Machine-learning estimates for known or invented materials.

formula	space group	case	functional	remark	result
Li₄P₃Sr	I4/mmm	-	ML-HSE06	-	predicted band gap 0.10 eV
Au₂Ca₂Sc	P4/mbm	-	ML-r2SCAN	-	predicted band gap 0.00 eV
NaLiCrO2	C2/m	-	ML-r²SCAN+U and HSE06	-	electronic permittivity 3.43
Ba₂Cs₂O₄Sr	Ama2	-	ML-r²SCAN+rVV10	-	bulk modulus 32.6 GPa
Bi₂IO₄Sm	P4/mmm	-	ML-r2SCAN	-	mean electron effective mass 0.241 m_e
HgI₃K	Pna2₁	point defect V_Hg	ML-HSE06	further charges may be stable	transition level above valence band (0/-1) 1.12 eV
amorphous Si15Te8S77	-	-	ML-r2SCAN	a learned potential made the glass	static dielectric constant 6.31
amorphous Ti68W17Al15 oxide	-	-	ML-r²SCAN+rVV10	a learned potential made the glass	density 4.44 g/cm³
TaN (100)/ZrSe₂ monolayer contact	-	-	ML-r²SCAN+rVV10	-	unrelaxed work of separation 1.69 J/m²
In₀.₅Ga₀.₅As/Al₀.₁₈₇₅Ga₀.₈₁₂₅As₀.₃₁₂₅Sb₀.₆₈₇₅ interface (substrate: InAs(001))	-	-	ML-HSE06 + SOC	this method failed a lab check	hole barrier from the first layer into the second -0.27 eV
BiLaO₆W	P3̄1c	-	ML-r2SCAN	-	hole mass 0.83 m_e
F₆HgMg₂	P2₁/c	-	ML-PBEsol+U	-	static dielectric constant 7.1
B₂LaPt₈Sr	P6/mmm	-	ML-r2SCAN	-	bulk modulus 180 GPa
Mg₂NSb	P6₃/mmc	-	ML-r2SCAN	-	bulk modulus 82 GPa
Ac₃AlO₁₄Si₄	P2₁/c	-	ML-r2SCAN	-	formation energy -3.43 eV/atom
C₄₁Si₃₉	I4̄	-	ML-r2SCAN	-	mean lattice thermal conductivity with one isotope of each element at 300 K by the Boltzmann equation in r2SCAN 274 W/(m K)
Ni₃Ta/a-HfO₂ stack	-	-	ML-r2SCAN	a learned potential made the glass; this method failed a lab check	effective work function 4.10 eV
amorphous Hf₂₄.₇Zr₅Te₃.₇O₆₆.₇	-	-	ML-r²SCAN+rVV10	a learned potential made the glass	density 8.36 g/cm³
Ba₂FSb	P4₂/mmc	-	ML-r2SCAN	-	predicted band gap 0.86 eV
CaK₂O₆P₂	R3̄m	-	ML-HSE06	-	predicted band gap 6.50 eV
Na₂P₂Si	P6₃/mcm	-	ML-r²SCAN+rVV10	-	formation energy -0.45 eV/atom
double-layer ScPSe₄	-	-	ML-r²SCAN+rVV10	this method failed a lab check	work of separation 0.249 J/m²
amorphous TaAsBSe (atomic ratio Ta:As:B:Se = 13:28:23:36)	-	-	ML-r²SCAN+rVV10	a learned potential made the glass	Young's modulus 41.2 GPa
double-layer CoI₂	-	-	ML-r²SCAN+rVV10	this method failed a lab check	work of separation 0.217 J/m²
Co₄Pt₃Si₈Ta₃	Cmm2	-	ML-r2SCAN	-	predicted band gap 0.00 eV
amorphous Y–Si–Mg–O–N (28.2 at.% Y, 7.6 at.% Si, 6.3 at.% Mg, 46.3 at.% O and 11.6 at.% N)	-	-	ML-r2SCAN	a learned potential made the glass	formation energy -3.02 eV/atom
BPSe₄ (1 0 0) surface	I4̄	-	ML-r2SCAN	-	ionization energy 5.69 eV
CsCl-type TbMg (100)/cubic ZrRh₃ (111)	-	-	ML-r²SCAN+rVV10	this method failed a lab check	work of separation 3.56 J/m²
amorphous Sc₁₇.₉Si₁₅.₉K₅O₆₁.₂	-	-	ML-r2SCAN	a learned potential made the glass	static dielectric constant 9.8
Bi₈Ga₃MnO₂₈Ta₃Ti	P1	-	ML-HSE06	-	formation energy -1.90 eV/atom
orthorhombic YGe₃ (010)/monoclinic Al₂O₃ (100)	-	-	ML-r²SCAN+rVV10	this method failed a lab check	work of separation 0.86 J/m²
Zr15TiVC14	I4mm	-	ML-r2SCAN	-	plasma frequency 2.72 eV